| Formula | Theory | Remark | Result |
|---|---|---|---|
| YOF(0001) contacted by FeNi₃(100) | ML-r²SCAN+rVV10 with HSE06 band edges | this method failed a lab check | electron injection barrier 2.65 eV |
| amorphous S₃₁Se₂₉Te₂₁Ge₁₉ | ML-r²SCAN+rVV10 | a learned potential made the glass | Young's modulus (Y) 14.9 GPa |